## Sr₅MnBi₃ in P6₃/mcm, hexagonal
ML-r²SCAN+rVV10 results
max. plasma freq.: 2.10 eV

## CoRh₃Ga₂ in P4/mmm, tetragonal
ML-r²SCAN results
max. plasma freq.: 4.51 eV

## Zn₄RhIn in P4/mmm, tetragonal
ML-r²SCAN results
max. plasma freq.: 7.02 eV

## Ba₉Ga₁₂Cu₂Au₄ in Cm, monoclinic
ML-r²SCAN results
max. plasma freq.: 2.58 eV